Estimates, from a fitted model

For each compound: ML-estimated highest zone-center phonon frequency [wavenumbers]; ML-estimated linear thermal expansion coefficient [10⁻⁶ K⁻¹]; ML-estimated Debye θ [K]
Ru7O3 488 8.2 356
ErP3N6 1271 6.2 594
La3Fe5O12 729 8.6 460
Dy2SnPt2 (P42/mnm) 186 11.4 218
ScGeTe3 314 13.0 188
NdGa3Au4O12 728 8.6 326
Tl2SnCl4 203 28.3 136
Na2Mo2O7 949 20.9 336
ZrSiS4 581 10.0 319
CoC2N3 2334 12.1 448
CrP2O7 1261 8.0 528
BaMnH9 2015 19.8 346
N1.9Cl0.1O3 (P212121) 1926 33.7 214
Ba2NaClO6 843 25.6 363
Mg2As1.82P0.18O7 (C2/m) 1081 6.9 539
Ba2AuGe3 (Fddd) 227 15.2 222
Y2VTe4 218 13.4 205
Al0.004Zn0.982Cr2.006S0.12O3.88 685 6.1 567
Ga2AsWO6 920 10.0 314
NaFeS4O14 1331 15.1 385
MgS2O6F2 1282 23.0 353
LuSb3O9 864 5.8 457
Cd2Al2O5 788 7.1 442
Ba3AsN 439 13.6 167